Properties predicted by machine learning for known or invented materials.

Compound & Symmetry & Case & Method & Result \\
\hline
SbB & No. 62 & (001) facet & ML-DFT (r2SCAN) & workfunction 4.51 eV \\
Ti3ZnSn2O2 & P-1 & - & ML-r2SCAN+rVV10 & plasma energy 3.63 eV \\
Cs8MgTl3In5Ga3 & R3c & - & ML-DD-r2SCANH with spin-orbit coupling & estimated VBM–CBM gap 0.90 eV \\
Lu2Pd3O7S2 & No. 11 & (001) facet & ML-DFT (r2SCAN) & valence band maximum below the vacuum level 5.87 eV \\